Machine-learning estimates for possibly hypothetical materials.

Calculations on TmLiF4 (space group I41/a) with ML-r²SCAN yield a distance to the next conduction band of 0.55 eV. Calculations on Cmcm SrSn(010) covered by P63/mmc Zn(0001) with ML-r²SCAN+rVV10 yield a contact potential of 2.14 eV. With ML-r²SCAN+U, we obtain for MnSiIr4O12 (space group C2) (remark: probably metallic, and in good metals electrons carry most of the heat) a minimum lattice thermal conductivity of 1.47 W/(m K). Calculations on WV2Ca4O12 (space group P2) with ML-r²SCAN yield an electron density of states mass of 6.1 m_e. With ML-r²SCAN, we obtain for Rh9Pd2Ir9Sn4 (space group Pm) an interband ε2 (1 eV) of 65. With ML-r²SCAN, we obtain for In4Ni2Ti (space group Cmmm) an interband ε2 (1 eV) of 32.7. With ML-r²SCAN, we obtain for Bi6Mg2Ca2O13 (space group P-4m2) a transverse sound speed of 1.99 km/s. With ML-r²SCAN, we obtain for Cu3CoY4 (space group Pmm2) a size of the spin polarisation at Fermi level of 0.9 %.